crystal & space group & functional & bulk modulus B [GPa] \\
\hline
Nb9Ga2SiPN2 & Cmcm & ML-DFT (r2SCAN) & 218 \\
GaVO3(OH)2 & P-1, no. 2 & ML-DFT (r2SCAN) & 69 \\
CaTaP2 & R-3m & ML-DFT (r2SCAN) & 104 \\
La2Cu3Sb & Pmm2, no. 25 & ML-r2SCAN+rVV10 & 76 \\